# Learned estimates of DFT results for materials that may not exist

According to ML-r²SCAN+rVV10, Au(001)/CuAl2-structured W2B(101) (remark: this method failed a lab check) has a work of adhesion (at most twice the metal's surface energy) of 2.77 J/m².
At the ML-r²SCAN+rVV10 level, Cu3Au(111)/orthorhombic perovskite-structured YAlO3(010) (remark: this method failed a lab check) shows a work of adhesion (at most twice the metal's surface energy) of 1.66 J/m².
According to ML-r²SCAN+rVV10, Ru(0001) on SrO(110) (rock salt structure) (remark: this method failed a lab check) has a work of adhesion (at most twice the metal's surface energy) of 1.40 J/m².
According to ML-r²SCAN+rVV10, Pt3Sn(111) on Ta-ended TaN(0001) (ε-TaN structure) (remark: this method failed a lab check) has a work of adhesion (at most twice the metal's surface energy) of 3.29 J/m².
According to ML-r²SCAN+rVV10, Au(111) on YVO4(110) (zircon structure) (remark: this method failed a lab check) has a work of adhesion (at most twice the metal's surface energy) of 0.495 J/m².
At the ML-r²SCAN+rVV10 level, CoAl(110)/B-terminated aluminium diboride-structured NbB2(0001) (remark: this method failed a lab check) shows a work of adhesion (at most twice the metal's surface energy) of 3.89 J/m².
At the ML-r²SCAN+rVV10 level, Al(111)/sinoite-structured Si2N2O(010) (remark: this method failed a lab check) shows a work of adhesion (at most twice the metal's surface energy) of 1.82 J/m².
According to ML-r²SCAN+rVV10, W(110)/Pt-terminated delafossite-structured PtCoO2(0001) (remark: this method failed a lab check) has a work of adhesion (at most twice the metal's surface energy) of 6.1 J/m².
According to ML-r²SCAN+rVV10, Ta(110)/Al-terminated 211 MAX-structured Ta2AlC(0001) (remark: this method failed a lab check) has a work of adhesion (at most twice the metal's surface energy) of 4.29 J/m².
According to ML-r²SCAN+rVV10, Ta(110) on ZrSi(210) (FeB structure) (remark: this method failed a lab check) has a work of adhesion (at most twice the metal's surface energy) of 3.87 J/m².
According to ML-r²SCAN+rVV10, Ir(111) on MgF2(110) (rutile structure) (remark: this method failed a lab check) has a work of adhesion (at most twice the metal's surface energy) of 0.57 J/m².
According to ML-r²SCAN+rVV10, Pd(111)/CuAl2-structured Ta2Si(101) (remark: this method failed a lab check) has a work of adhesion (at most twice the metal's surface energy) of 3.65 J/m².
At the ML-r²SCAN+rVV10 level, Sb(0001) on YPO4(100) (zircon structure) (remark: this method failed a lab check) shows a work of adhesion (at most twice the metal's surface energy) of 0.333 J/m².
At the ML-r²SCAN+rVV10 level, K(110)/SiO2(001) (α-cristobalite type) (remark: this method failed a lab check) shows a work of adhesion (at most twice the metal's surface energy) of 0.305 J/m².
According to ML-r²SCAN+rVV10, Pd(111)/FeSi-structured CoSi(110) (remark: this method failed a lab check) has a work of adhesion (at most twice the metal's surface energy) of 3.71 J/m².
According to ML-r²SCAN+rVV10, Sn(100)/ZrO2(210) (polar orthorhombic hafnia type) (remark: this method failed a lab check) has a work of adhesion (at most twice the metal's surface energy) of 0.73 J/m².
At the ML-r²SCAN+rVV10 level, Sn(100)/Si-terminated W5Si3-structured W5Si3(110) (remark: this method failed a lab check) shows a work of adhesion (at most twice the metal's surface energy) of 1.18 J/m².
At the ML-r²SCAN+rVV10 level, CuPd(110) on HfC(001) (rock salt structure) (remark: this method failed a lab check) shows a work of adhesion (at most twice the metal's surface energy) of 2.76 J/m².
According to ML-r²SCAN+rVV10, Sc(0001)/TaN-terminated ε-Fe2N-structured Ta2N(−12−11) (remark: this method failed a lab check) has a work of adhesion (at most twice the metal's surface energy) of 3.03 J/m².
At the ML-r²SCAN+rVV10 level, Ga(010)/Li-terminated γ-LiAlO2-structured LiAlO2(101) (remark: this method failed a lab check) shows a work of adhesion (at most twice the metal's surface energy) of 0.57 J/m².
At the ML-r²SCAN+rVV10 level, Al(111)/rock salt-structured BaO(001) (remark: this method failed a lab check) shows a work of adhesion (at most twice the metal's surface energy) of 0.95 J/m².
At the ML-r²SCAN+rVV10 level, Bi(0001)/rhombohedral perovskite-structured LaAlO3(10−14) (remark: this method failed a lab check) shows a work of adhesion (at most twice the metal's surface energy) of 0.393 J/m².
At the ML-r²SCAN+rVV10 level, NiAl(110)/calcite-structured CaCO3(10−14) (remark: this method failed a lab check) shows a work of adhesion (at most twice the metal's surface energy) of 0.57 J/m².
According to ML-r²SCAN+rVV10, CuZn(110)/rutile-structured SnO2(110) (remark: this method failed a lab check) has a work of adhesion (at most twice the metal's surface energy) of 1.57 J/m².
According to ML-r²SCAN+rVV10, La(001) on B2O3(01−11) (trigonal boria structure) (remark: this method failed a lab check) has a work of adhesion (at most twice the metal's surface energy) of 0.72 J/m².
At the ML-r²SCAN+rVV10 level, Ti(0001)/TiO2-terminated cubic perovskite-structured SrTiO3(001) (remark: this method failed a lab check) shows a work of adhesion (at most twice the metal's surface energy) of 3.13 J/m².
At the ML-r²SCAN+rVV10 level, Ag(001)/Ga2O3(010) (β-gallia type) (remark: this method failed a lab check) shows a work of adhesion (at most twice the metal's surface energy) of 1.28 J/m².
According to ML-r²SCAN+rVV10, Cd(0001)/rock salt-structured TiC(001) (remark: this method failed a lab check) has a work of adhesion (at most twice the metal's surface energy) of 0.92 J/m².
According to ML-r²SCAN+rVV10, Co(0001)/tungsten carbide-structured MoC(10−11) (remark: this method failed a lab check) has a work of adhesion (at most twice the metal's surface energy) of 3.98 J/m².
At the ML-r²SCAN+rVV10 level, Zr(0001)/TiO2(001) (anatase type) (remark: this method failed a lab check) shows a work of adhesion (at most twice the metal's surface energy) of 3.03 J/m².
According to ML-r²SCAN+rVV10, K(110) on Ni2B(112) (CuAl2 structure) (remark: this method failed a lab check) has a work of adhesion (at most twice the metal's surface energy) of 0.272 J/m².
According to ML-r²SCAN+rVV10, V(110)/Ti-terminated orthorhombic perovskite-structured CaTiO3(010) (remark: this method failed a lab check) has a work of adhesion (at most twice the metal's surface energy) of 2.83 J/m².